According to ML-DFT-r2SCAN, the (100) face of O6Pu2Rb (Fd-3m) has a surface energy of 0.54 J/m².
At the ML-r2SCAN+U level, F18HgMg2Mo3 (P-3m1) shows an estimated band gap of 1.95 eV.
According to ML-DFT-r2SCAN, B2InPt7 (C222) has a bulk modulus of 229 GPa.
According to ML-DFT-r2SCAN, Ga11La7Pd12RhSi3 (P-4m2) has a plasma energy in r2SCAN of 3.73 eV.
According to ML-r2SCAN+rVV10 with HSE06 band edges, the CoAl(110)/HfSiO4(100) (zircon structure) interface has an electron barrier of 2.63 eV.
According to ML-DFT-HSE06, Np2PON (P3m1) has an estimated band gap of 0.82 eV.
At the ML-DFT-r2SCAN level, C9H8N4 (P2_1) shows a hole mass of 7.8 m_e.
According to ML-RPBE, the (011) face of Au2K4O (P2_1/m) has an adsorption energy of CO by RPBE of -0.47 eV.
According to ML-r2SCAN+rVV10, Pd3Te2(010) on top of GeAsSe(001) (remark: this method failed a lab check) has a work of separation of 0.64 J/m².
According to an ML model of a dielectric-dependent hybrid + spin-orbit coupling, K0.5Na0.5TaO3/BaZrO3 on KTaO3(001) (remark: this method failed a lab check) has a hole barrier from the first layer into the second of 0.10 eV.
According to ML-DFT-HSE06, Fe replacing Ce in AlBeCeN3 (Cc) (remark: further charges may be stable) has a transition level above valence band (0/-1) of 0.66 eV.
At the ML model of a dielectric-dependent hybrid + spin-orbit coupling level, the junction between SrSnO3 and KTaO3, pseudomorphic on LaScO3(001) (remark: this method failed a lab check) shows an electron barrier from the first layer into the second of -0.12 eV.
At the ML-r2SCAN+U level, BaGeO8S2 (R-3m) shows a formation energy of -1.87 eV per atom.
According to ML-DFT-r2SCAN, Al6Ca2Ge3O17 (C2) has a hole mass of 7.5 m_e.
According to ML-r2SCAN+rVV10, BaZrO3(110) on top of Bi2GeTe4(0001) (remark: this method failed a lab check) has a work of separation of 0.35 J/m².
At the ML-DFT-HSE06 level, O5Sn3 (Cmcm) shows a shear modulus of 44.5 GPa.
According to ML-DFT-HSE06, Cl replacing O in Ac2BiLiO6 (P2_1/c) (remark: further charges may be stable) has a transition level above valence band (+1/0) of 2.73 eV.
At the ML-r2SCAN+rVV10, averaged at 300 K level, BO4Ta (Imma) shows a mean hole mass of 2.10 mₑ.
At the ML-r2SCAN+rVV10 level, Ba2NbO6Ta (Fm-3m) shows a formation energy of -3.23 eV per atom.
According to ML-DFT-r2SCAN, strontium selenide (P-1) has a formation energy of -2.30 eV per atom.
At the ML-r2SCAN with HSE06 band edges level, an interstitial H atom in Mg3O5Zr (P-1) (under the most favorable growth conditions for the defect) (remark: further charges may be stable) shows a formation energy with Fermi level in mid gap of 0.77 eV.
According to ML-r2SCAN+rVV10, the CuZn(110)/ZrC(110) (rock salt structure) interface (remark: this method failed a lab check) has a work of separation of 3.31 J/m².
According to ML-r2SCAN+U, the (100) face of MnO2Pd (C2/m) has an ionization potential of 5.20 eV.
At the ML-DFT-r2SCAN level, LiNbO6Sr3 (R-3c) (remark: without LO-TO splitting) shows a highest zone-center phonon frequency of 740 cm⁻¹.
According to ML-DFT-r2SCAN, Bi2O3-Al2O3-B2O3 glass (molar ratio 62:20:18) (remark: a learned potential made the glass) has a static dielectric constant of 19.3.
According to ML-DFT-r2SCAN, a single tin impurity atom in face-centered tetragonal indium has a heat of solution from its element of 0.41 eV.
According to ML-DFT-r2SCAN, the (211) face of CdGe2N4Zn (I-4) has an ionization potential of 5.29 eV.
According to ML-DFT-r2SCAN, AlSiW2 (P4mm) has a plasma frequency of 4.08 eV.
According to ML-r2SCAN+rVV10, AlN(11-20) on top of NaCl(100) (remark: this method failed a lab check) has a work of separation of 0.83 J/m².
According to ML-r2SCAN+rVV10 with HSE06 band edges, Pbam Ru5Si3(010) on C2/c Y2SiO5(20-1) (remark: this method failed a lab check) has an electron barrier of 2.54 eV.
According to ML-r2SCAN+rVV10 with HSE06 band edges, Na2Te(111) with a TiC(100) overlayer (remark: this method failed a lab check) has an electron barrier of 1.83 eV.
According to ML-r2SCAN+rVV10 with HSE06 band edges, F replacing O in Ga2GeO8SiSr (P-1) (under the most favorable growth conditions for the defect) (remark: further charges may be stable) has a formation energy with Fermi level in mid gap of 0.48 eV.